Task: estimate the ML-r2SCAN+rVV10 with HSE06 band edges result for KH (100)/Bi2Ti4O11 (201).
Answer: band offset VBM(KH) − VBM(Bi2Ti4O11) 1.56 eV